Estimated by a model fitted to DFT

At the ML-DFT-HSE06 level, a Mg-on-Hf substitution neighboring Ni at an interstitial site in monoclinic HfO₂ (remark: shallow levels aren't counted) shows a charge-state transition level (2+/1+) referenced to the VBM of 0.21 eV.